Surrogate-model predictions for known or invented materials

ML-DFT-HSE06 run on AlNbO3 [P2/c] finished: predicted band gap = 1.73 eV
ML-DFT-r2SCAN run on ScAg/InGaAs2(110) interface finished: energy per unit interface area = -1.06 J m⁻²
ML-HSE06+SOC run on MgSe/In0.0625Ga0.9375As on Hg0.125Cd0.875S(001) (remark: this method failed a lab check) finished: barrier height for holes going from the first layer to the second layer = -1.89 eV
ML-DFT-r2SCAN run on ordered Ca0.5Sr0.5Ru [P4/mmm] finished: B0 = 48.6 GPa
ML-DFT-r2SCAN run on HgZn2Te3(33-1) [Cc] finished: surface formation energy = 0.26 J m⁻²
ML-r²SCAN+rVV10 run on Sb [R-3m], dilute-limit As incorporation finished: solution energy E_sol (elemental solute reference) = 0.11 eV
ML-DFT-r2SCAN run on ordered YHf0.5Zr0.5N2 [P2/m] finished: B0 = 222 GPa
ML-DFT-r2SCAN run on CuGe4B4Ir3 [F-43m] finished: plasma energy = 4.37 eV
ML-DFT-r2SCAN run on Ba2NiRhIn4 [Amm2] finished: plasma energy = 3.55 eV
ML-r²SCAN with HSE06 band edges run on TeO3 [R-3c], N_Te defect (remark: further charges may be stable) finished: (0/-) charge transition level above the VBM = 2.01 eV
ML-DFT-HSE06 run on NaCuNi2BiO6 [C2/m] finished: predicted band gap = 1.51 eV
ML-RPBE run on C2H10Cr2N2O7(11-1) [C2/c] finished: hydrogen adsorption energy calculated with the RPBE functional = -0.25 eV
ML-DFT-r2SCAN run on SrLuO2I [Cmcm] (remark: without LO-TO splitting) finished: top zone-centre optical mode = 571 cm⁻¹
ML-r²SCAN with HSE06's shift run on glassy (B2O3)0.504(GeO2)0.391(ZrO2)0.105 (remark: a learned potential made the glass; this method failed a lab check) finished: predicted Tauc gap = 6.09 eV
ML-r²SCAN with HSE06's shift run on amorphous Zr69Hf27Ti4 oxynitride with 35% N (remark: a learned potential made the glass; this method failed a lab check) finished: predicted Tauc gap = 3.25 eV
ML-r²SCAN+rVV10 run on Cs3SiC16 [Amm2], neutral Si vacancy, Si-rich finished: energy of formation = 2.89 eV
ML-r²SCAN+U run on PMnVO5(100) [P-1], from the bulk band edges finished: ionisation energy = 5.94 eV
ML-DFT-HSE06 run on Ba4NiO5 [P4/nmm] finished: ε_inf = 3.95
ML-DFT-r2SCAN run on V3Ir4Ca8 [Pm-3m] finished: plasma energy = 1.92 eV
ML-r²SCAN+rVV10 run on LaTe(100) (Fm-3m) on a ZnO(10-10) (P6_3mc) substrate, lattice match 2 (remark: this method failed a lab check) finished: W_sep = 1.37 J m⁻²
ML-DFT-r2SCAN run on RbCaPS4 [Pnma] (remark: without LO-TO splitting) finished: top zone-centre optical mode = 589 cm⁻¹
ML-r²SCAN+rVV10 run on Hf5Ge3(10-10) (P6_3/mcm) on a V3B4(112) (Immm) substrate (remark: this method failed a lab check) finished: W_sep = 4.35 J m⁻²
ML-HSE06+SOC run on GaAs1−xPx (x = 0.5625)/InxAl1−xAs (x = 0.3125) heterojunction, coherently strained to (001)-oriented GaAs (remark: this method failed a lab check) finished: barrier height for holes going from the first layer to the second layer = 0.08 eV
ML-DFT-r2SCAN run on ordered K0.5Rb0.5BH2 [Cmcm] finished: static εr = 5.84
ML-DFT-r2SCAN run on amorphous SiO2/HfO2 with an oxide layer of 75% W and 25% Mg (remark: a learned potential made the glass; this method failed a lab check; the HfO2 is largely crystalline) finished: threshold voltage shift = -0.194 V
ML-DFT-r2SCAN run on glassy (HfO2)0.56(Sc2O3)0.19(ZrO2)0.25 (remark: a learned potential made the glass) finished: DC dielectric constant = 20.9
ML-DFT-r2SCAN run on amorphous SiO2/HfO2 with an oxide layer of 50% Zr and 50% Ta (remark: a learned potential made the glass; this method failed a lab check; the HfO2 is largely crystalline) finished: threshold voltage shift = -0.117 V
ML-DFT-r2SCAN run on ordered Ga1.75Al0.25Se5 [Cm] finished: static εr = 17.7
ML-HSE06 on a learned potential's paths run on PbHfO3 [Amm2], vacancy-mediated Pb self-diffusion, ion charge: 2, path: the easiest finished: migration barrier = 3.06 eV
ML-r²SCAN+rVV10 run on single-layer HfSe2 in contact with WSi2(110) finished: unrelaxed work of adhesion = 0.77 J m⁻²
an ML model of the study of a defect (r²SCAN+rVV10, against HSE06's band edges) run on Sn3WO6 [C2/c], interstitial Cu (remark: further charges may be stable) finished: defect formation energy at mid-gap under the most favorable growth conditions = 0.60 eV
ML-HSE06+SOC run on InxGa1−xP (x = 0.875)/Si1−xGex (x = 0.53125) heterojunction, coherently strained to (001)-oriented GaAs (remark: this method failed a lab check) finished: barrier height for holes going from the first layer to the second layer = -0.51 eV